Estimated by a model fitted to DFT

monoclinic hafnium oxide (P2₁/c), (Naᵢ–Sn(Hf)) defect complex by estimated HSE06 -> binding energy of the complex for Sn(Hf)′′ + Naᵢ• → (Sn(Hf)-Naᵢ)′ (positive means attraction) 0.75 eV
wurtzite AlN (P63mc), Mg on Al's site next to Mn on Al's site by ML-HSE06 -> binding energy of the complex for E_F at midgap (positive means attraction) -0.34 eV
alpha-quartz SiO2 (P3221), Be on Si's site next to Sc on Si's site by ML-predicted HSE06 -> binding energy of the complex for Be(Si)× + Sc(Si)× → (Be(Si)-Sc(Si))× (positive means attraction) 2.13 eV
4H-SiC (P63mc), Bi on C's site next to Hf on C's site by surrogate HSE06 -> binding energy of the complex for Bi(C)• + Hf(C)× → (Bi(C)-Hf(C))• (positive means attraction) 0.43 eV
diamond cubic silicon (Fd-3m), (Hᵢ–Feᵢ) defect complex by ML-HSE06 -> binding energy of the complex for neutral pair from neutral constituents (positive means attraction) 1.61 eV
theta-alumina, (Feᵢ–Hf(Al)) defect complex by ML-predicted HSE06 -> binding energy of the complex for Hf(Al)• + Feᵢ•• → (Hf(Al)-Feᵢ)••• (positive means attraction) -1.06 eV
β-gallium oxide (C2/m), (W(Ga)–C(O)) defect complex by ML-HSE06 -> binding energy of the complex for Fermi level at the host's own trapped hole's level (positive means attraction) -3.31 eV
hexagonal gallium nitride, (Y(Ga)–Ca(Ga)) defect complex by ML-HSE06 -> binding energy of the complex for E_F at the CBM (positive means attraction) -0.07 eV